Task: estimate the ML-r2SCAN+rVV10 result for C11H7P5 (Cc).
Answer: mh 5.7 m_e

Task: estimate the ML-r²SCAN result for Nb₂SrO₆ (P3̄1m, trigonal).
Answer: mh 2.50 m_e

Task: estimate the ML-r2SCAN+rVV10 result for MgIBr (C2/m).
Answer: mh 1.27 m_e

Q: What does ML-r2SCAN+rVV10 give for SnMgTl₂Te₄ (I4̄2m, tetragonal)?
A: The mh is 0.49 m_e.